Values estimated by a neural network for known or invented materials (not simulated directly)

We ran ML-r2SCAN+rVV10 on a RbTbSe2 (10-11) [R-3m]/Cu2CdGeTe4 (001) [I-42m] stack and found that its shortest nearest-neighbour distance across the interface is 2.4 angstrom.
We ran ML-r2SCAN+rVV10 on P63/mmc Hf2S(0001) on Pna21 CdP2(010) and found that its shortest nearest-neighbour distance across the interface is 2.5 angstrom.
When Pmn21 WTe2(001) on P63/mmc NiAs(10-10) is calculated with ML-r2SCAN+rVV10, the shortest nearest-neighbour distance across the interface is 3.3 angstrom.
We ran ML-r2SCAN+rVV10 on Pm-3m LiTl(110) on P-4m2 Si3Ge(110) [diamond structure (100)] and found that its shortest nearest-neighbour distance across the interface is 2.6 angstrom.